Learned estimates of DFT results for possibly hypothetical materials (not calculations)

[ML-r2SCAN] AlGaN2(000-1) contacted by ScAg4: γ_int = 0.8 J m⁻²
[ML-r2SCAN] silicon(100) contacted by purple plague, with segregated Ba: γ_int = 0.9 J m⁻²
[ML-r2SCAN] Ga2AsP(110) contacted by ZrRh3: γ_int = 0.0 J m⁻²
[ML-r2SCAN] gallium nitride (0001) contacted by PtSn4: γ_int = 1.3 J m⁻²
[ML-r2SCAN] F-terminated diamond(100) contacted by titanium monosilicide: γ_int = -2.3 J m⁻²
[ML-r2SCAN] V3Ge on ZnTe(110): γ_int = 1.3 J m⁻²
[ML-r2SCAN] Sr on N-terminated diamond(110): γ_int = 4.1 J m⁻²
[ML-r2SCAN] zinc selenide (001) contacted by LaPb3: γ_int = -0.7 J m⁻²
[ML-r2SCAN] Ga2AsP(110) contacted by Y3Au2: γ_int = -1.3 J m⁻²
[ML-r2SCAN] H-terminated diamond(111) contacted by hafnium: γ_int = 1.0 J m⁻²
[ML-r2SCAN] germanium(111) contacted by zirconium diboride: γ_int = 1.7 J m⁻²
[ML-r2SCAN] indium arsenide (100) contacted by VSn2: γ_int = 0.7 J m⁻²